Surrogate-model predictions for possibly hypothetical materials (not first-principles results):

We ran ML-r2SCAN and r2SCAN+rVV10 on LiHg₂AlTe₄ (space group Pmn2₁, #31) and found that its high-frequency dielectric constant ε∞ is 8.1.
We ran ML-DFT-HSE06 on SrTi4(AsO4)6 (space group R-3) and found that its high-frequency dielectric constant ε∞ is 3.44.
When SbNi₂ScO₆ (space group Pc, #7) is calculated with ML-r2SCAN+U and HSE06, the high-frequency dielectric constant ε∞ is 4.22.
We ran ML-DFT-r2SCAN on Bi₂₄V₂S₄₁ (space group P222, #16) and found that its high-frequency dielectric constant ε∞ is 11.6.
When Lu2OCl4 (space group Pnna) is calculated with ML-DFT-r2SCAN, the r2SCAN high-frequency relative permittivity is 3.28.
We ran ML-DFT-r2SCAN on K₂HAsO₄·6H₂O (space group Cc, #9) and found that its high-frequency dielectric constant ε∞ is 2.23.
We ran ML-DFT-HSE06 on ZnAlP₃ (space group Pnn2, #34) and found that its high-frequency dielectric constant ε∞ is 8.2.
We ran ML-r2SCAN and r2SCAN+rVV10 on KYS₂ (space group R3̄m, #166) and found that its high-frequency dielectric constant ε∞ is 4.47.
We ran ML-DFT-HSE06 on Ba₃LaSmS₆ (space group R3̄c, #167) and found that its high-frequency dielectric constant ε∞ is 5.05.
We ran ML-r2SCAN and r2SCAN+rVV10 on K2HgCd2Te4 (space group C2/c) and found that its high-frequency dielectric constant ε∞ is 6.49.
When La₂Mg₃N₄ (space group P2₁/m, #11) is calculated with ML-DFT-r2SCAN, the r2SCAN high-frequency relative permittivity is 6.83.
When Ca₃V₉PNO₁₉ (space group P1̄, #2) is calculated with ML-DFT-r2SCAN, the high-frequency dielectric constant ε∞ is 5.65.
When Li₄CaMg₂Si₂N₆ (space group P1̄, #2) is calculated with ML-DFT-r2SCAN, the r2SCAN high-frequency relative permittivity is 4.25.
We ran ML-DFT-r2SCAN on BiNbO4 (space group Pnc2) and found that its r2SCAN high-frequency relative permittivity is 5.67.
We ran ML-DFT-r2SCAN on Cs₄V₂Se₇ (space group C2/m, #12) and found that its r2SCAN high-frequency relative permittivity is 5.02.
We ran ML-DFT-HSE06 on Ca₇Y₈Mn₁₀Nb₃O₄₂ (space group P2₁/m, #11) and found that its high-frequency dielectric constant ε∞ is 5.12.
We ran ML-r2SCAN+U on NiIn₂O₅ (space group P4₂/mbc, #135) and found that its high-frequency dielectric constant ε∞ is 7.00.
When C8H7Co2O6P (space group R-3m) is calculated with ML-DFT-r2SCAN, the r2SCAN high-frequency relative permittivity is 3.08.
We ran ML-DFT-r2SCAN on BHfTaO₆ (space group P312, #149) and found that its high-frequency dielectric constant ε∞ is 4.56.
We ran ML-HSE06+D3 on PoSe₂ (space group R3̄m, #166) and found that its high-frequency dielectric constant ε∞ is 15.9.
We ran ML-DFT-r2SCAN on Sr2LaSbO6 (space group R-3) and found that its r2SCAN high-frequency relative permittivity is 3.77.
When NiFe₂SnO₆ (space group Pnnm, #58) is calculated with ML-r2SCAN+U and HSE06, the high-frequency dielectric constant ε∞ is 4.79.
We ran ML-DFT-r2SCAN on LaAuSe₃ (space group P2₁/c, #14) and found that its r2SCAN high-frequency relative permittivity is 10.7.
We ran ML-DFT-HSE06 on LiGdP₄O₁₂ (space group C2/c, #15) and found that its high-frequency dielectric constant ε∞ is 2.55.